Surrogate-model predictions

Compound, Symmetry, System, Theory, Result
monoclinic HfO2, P21/c, Ag on Hf's site next to interstitial Cr, surrogate HSE06, binding energy for Ag_{Hf} (q = -3) + Crᵢ (q = 0) -> (Ag_{Hf}-Crᵢ) (q = -3) (isolated defects minus complex) 0.75 eV
ZnSe (zinc selenide), -, complex of an In-for-Zn substitution and a Zr-for-Zn substitution, ML-HSE06, binding energy for neutral defects (isolated defects minus complex) 0.16 eV